Eu2(SO4)3 (R-3), T/K = 300 | ML-r2SCAN+U | isotopically pure lattice thermal conductivity 0.9 W/mK
Ba3CaSnP8 (I-42d), temperature: 300 | ML-r2SCAN+rVV10 | κ_L (avg., isotopically pure, 300 K, r2SCAN-BTE) 1.0 W/mK